vigezzite (calcium metaniobate), carriers: electrons / ML-HSE06 with spin-orbit coupling where it matters, over all directions / electron effective mass: 1.45 mₑ
LaF3 in P4222 / ML-r2SCAN / electron effective mass: 32 mₑ
Br3ClGe4O10Sr4 in I4/mmm, #139 / ML-r²SCAN+rVV10 / electron effective mass: 0.31 mₑ
BaInO7Sb4 in P1, #1 / ML-r²SCAN+U / electron effective mass: 1.64 mₑ
Bi2Ca5Ga2O18P2 in P21/c, #14 / ML-r2SCAN / electron effective mass: 0.91 mₑ
BaGeO8V2 in P-3, #147 / ML-r²SCAN, without spin-orbit coupling, over all directions / electron effective mass: 4.5 mₑ
BaCaF4 in I41/a, #88 / ML-r2SCAN / electron effective mass: 0.58 mₑ
Ba2BrClGeN2 in P-1, #2 / ML-r²SCAN+rVV10 / electron effective mass: 0.48 mₑ
LiTiNbCu2O7 in Pm / ML-r²SCAN+rVV10 / electron effective mass: 3.4 mₑ
As2Cs2O9W in P-1, #2 / ML-r2SCAN / electron effective mass: 4.7 mₑ
Cl4H14N4Sb6 in Pnnm, #58 / ML-r²SCAN+rVV10 / electron effective mass: 0.48 mₑ
TiVCoRuO7 in P-1 / ML-r2SCAN / electron effective mass: 4.1 mₑ
C4Na12Cl3N4O2Rh in P-1 / ML-r²SCAN+rVV10 / electron effective mass: 1.84 mₑ
F8SbSc in P21/m, #11 / ML-r2SCAN / electron effective mass: 1.09 mₑ
Cd2Cl12MgSnTl4 in P-1, #2 / ML-r²SCAN+rVV10 / electron effective mass: 0.65 mₑ
Ag2O5SbSc in P-1, #2 / ML-r²SCAN+rVV10 / electron effective mass: 0.43 mₑ